Machine-learning estimates, not calculations

α-Al2O3, interstitial W with charge +6; ML-predicted r2SCAN; migration energy: 4.97 eV
rock-salt MgO, N interstitial with charge 0; ML-predicted r2SCAN; migration enthalpy: 1.54 eV
diamond-cubic C, interstitial vanadium diffusion, q = +2; surrogate r2SCAN meta-GGA; migration barrier: 1.6 eV
alpha-quartz GeO2 [P3121], Ba_Ge-V_O pair; estimated HSE06; binding energy when E_F lies at the host's own trapped hole's level: 1.03 eV